# Approximate values from a learned model for materials that may not exist (not first-principles results)

With ML-r2SCAN+rVV10, we obtain for Rb2KInBr6 (space group Fm-3m) a hole mass of 2.31 m_e. With ML-r2SCAN+rVV10, we obtain for Ra2ZnAs2 (space group Ibam) a hole mass of 0.65 m_e.